Rough figures, taken from calculations and perturbed at random.

For a Ga dopant on a Hf site neighboring a Sc dopant on a Hf site (GaHf–ScHf) in monoclinic HZO (HfZrO4) (Pc, long-range-ordered alloy) (remark: Ga_Hf–Sc_Hf(-4) can rearrange into a lower defect; some electrons of Ga_Hf–Sc_Hf(-4) may be the host's own; the host may rearrange around Ga_Hf–Sc_Hf(-4); some electrons of Ga_Hf(-3) may be the host's own; the host may rearrange around Ga_Hf(-3)), we find the approximate DFT-HSE06 complex binding energy for Fermi level at the conduction band minimum (positive means attraction) to be about -0.05 eV.
In the case of a substitutional S impurity neighboring a vacancy (SC–VC) in cubic diamond (carbon), the complex binding energy for neutral pair from neutral constituents (positive means attraction) from approximate DFT-HSE06 is about 10.90 eV.
The change in electron Schottky barrier height for the Si0.5Ge0.5/amorphous Ti0.33(Si,Ge)0.67 interface (sample 3) with Ga in place of Si at site 1 of layer 3 (neighboring atoms: 1 Ge and 3 Si), according to approximate r²SCAN (VASP, unrelaxed, k points: 6), is about 0.7 eV.
For reference, the approximate DFT-HSE06 metastable (-2/-3) level's depth below the conduction band minimum for a Si dopant on a Hf site neighboring a Ta dopant on a Hf site (SiHf–TaHf) in monoclinic HZO (HfZrO4) (Pc, long-range-ordered alloy) (remark: some electrons of Si_Hf–Ta_Hf(-2) may be the host's own) is about 0.25 eV.
Entry for a B dopant on a Si site neighboring a H interstitial (B(Si)–H(i)) in β-silicon nitride: approximate DFT-r2SCAN complex binding energy for B(Si)^-1 + H(i)^+1 → (B(Si)-H(i))^0 (positive means attraction) = about 1.40 eV.
For the valence-band offset (film minus the substrate) of P-62m SrAs(10-10) on top of P3121 Te(10-10), approximate r²SCAN+rVV10 with HSE06 band edges yields about 0.02 eV.
For a substitutional C impurity neighboring a substitutional In impurity (CSi–InSi) in diamond cubic silicon (Fd-3m), the minimum energy found with respect to the nearest pair for charge -1 and defect–defect distance 3.85 Å expected from approximate DFT-r2SCAN is 0.79 eV.
Note that the approximate HSE06 + spin-orbit coupling valence-band offset (first layer minus the second layer) for GaSb/Al0.875Ga0.125Sb on GaSb(001) is about 0.41 eV.
For Se substituting for Si in the film (site 1, 2 Ti and 2 Si neighbors) of the amorphous Ti0.50Si0.50/Si contact (wide sample 9), we find the approximate r²SCAN (VASP, relaxed, k points: 3) change in electron Schottky barrier height to be -0.22 eV.
The approximate DFT-HSE06 number for the ΔEm ([0 0 1] direction) of B migration by the interstitial mechanism in HfO2 (Pca21, polar orthorhombic, charge +3) is about 0.97 eV.
If approximate DFT-HSE06 is used for Va(Si)-mediated Sn(Si) diffusion in diamond-cubic silicon (-1 charge state, unpaired electrons: 1), the resulting 3D migration barrier is 1.63 eV.
